# Values estimated by a neural network for materials that may not exist

ML-r2SCAN run on Ni3Cu2Ga [Cmmm, no. 65] finished: 633 nm reflectance = 62.4 %